Crystal & Theory & Remark & Barrier height ΦBn [eV] \\
\hline
interface between WIr and Si(001) & ML-r²SCAN with HSE06 band edges & this method failed a lab check & 0.60 \\